| Compound | Theory | Remark | Density [g/cm³] |
|---|---|---|---|
| 53.1SiO₂·44.9TiO₂·2Y₂O₃ glass | ML-r²SCAN+rVV10 | a learned potential made the glass | 2.9 |
| glassy Co₇₁Zr₁₃Si₄B₁₂ | ML-r²SCAN | a learned potential made the glass | 8.0 |
| amorphous Y78B22 oxynitride with 30% N | ML-r²SCAN+rVV10 | a learned potential made the glass | 4.8 |
| glassy Ta₆₈Ni₂₀La₁₂ | ML-r²SCAN | a learned potential made the glass | 13.4 |
| 45ZnO·26WO₃·18SiO₂·11GeO₂ glass | ML-r²SCAN+rVV10 | a learned potential made the glass | 5.1 |
| amorphous Al73Si17Y10 oxide | ML-r²SCAN+rVV10 | a learned potential made the glass | 3.3 |
| 45ZnO·24WO₃·16GeO₂·15SiO₂ glass | ML-r²SCAN+rVV10 | a learned potential made the glass | 5.1 |
| Sr₂₅Sn₈Te₆₇ glass | ML-r²SCAN+rVV10 | a learned potential made the glass | 5.4 |
| glassy Fe₇₀Zr₁₇Si₁₃ | ML-r²SCAN | a learned potential made the glass | 7.0 |
| 72Al₂O₃·22La₂O₃·6Ta₂O₅ glass | ML-r²SCAN+rVV10 | a learned potential made the glass | 4.4 |
| Al₀.₅₃Si₀.₃₆Ta₀.₁₁O₀.₈₅₈N₀.₆₂₁ glass | ML-r²SCAN+rVV10 | a learned potential made the glass | 3.9 |
| Sb₂₃Te₄₈Se₂₉ glass | ML-r²SCAN+rVV10 | a learned potential made the glass | 5.6 |
| glassy Nb₈₂In₁₄Sb₄ | ML-r²SCAN+rVV10 | a learned potential made the glass | 8.2 |
| As₂₀Sb₄₁Te₁₃Se₂₆ glass | ML-r²SCAN+rVV10 | a learned potential made the glass | 5.5 |
| amorphous Hf50Lu28Al14Ta8 oxide | ML-r²SCAN+rVV10 | a learned potential made the glass | 8.7 |
| 60Lu₂O₃·40TiO₂ glass | ML-r²SCAN+rVV10 | a learned potential made the glass | 8.1 |